# Neural-network predictions for real and hypothetical materials

| formula | symmetry | system | theory | result |
|---|---|---|---|---|
| P4_2/mnm TiO2(101) with a P-6m2 InSe(0001) overlayer | - | - | ML-r2SCAN+rVV10 with HSE06 band edges | hole barrier from InSe into TiO2 1.79 eV |
| InV3O9 | P2_1/m | (10-3) slab, from the bulk band edges | ML-HSE06 | valence band maximum below the vacuum level 9.19 eV |